Predictions of a model fitted to DFT for materials that may not exist (not first-principles results).

With ML-r2SCAN+rVV10, we obtain for a-Sb69P10Te21 (at.%) (remark: a learned potential made the glass) a density (d) of 5.9 g/cm³.

Calculations on a-(SiO2)0.5(SrO)0.413(Al2O3)0.065(B2O3)0.022 with ML-r2SCAN+rVV10 (remark: a learned potential made the glass) yield a density (d) of 3.3 g/cm³.

Calculations on a-(SiO2)0.43(MgO)0.29(ZnO)0.28 with ML-r2SCAN+rVV10 (remark: a learned potential made the glass) yield a density (d) of 3.3 g/cm³.

With ML-r2SCAN+rVV10, we obtain for a-Ge63Si6Te21Se10 (at.%) (remark: a learned potential made the glass) a density (d) of 5.1 g/cm³.